Estimates, from a fitted model

# ML-estimated enthalpy of formation ΔH_f [eV per atom]; ML-estimated atomic volume [Å³]; ML-estimated Debye temperature [K]; ML-estimated Young's modulus [GPa]
Ga$_{4}$CO$_{4}$ is -1.72, 13.92, 450, 140
KMoO$_{3}$ is -2.12, 12.29, 575, 240
Ni$_{2}$Pd is -0.03, 12.32, 372, 180
MnZr$_{2}$ is -0.13, 19.34, 263, 76
Nb$_{0.762}$B$_{1.99}$Cd$_{0.01}$ is -0.66, 9.16, 850, 503
AgGe is 0.09, 18.53, 234, 76
K$_{2}$NbCl$_{6}$ (potassium hexachloroniobate(IV)) is -1.91, 27.2, 176, 18
Sr$_{2}$Sc$_{17}$ is -0.08, 26.9, 308, 66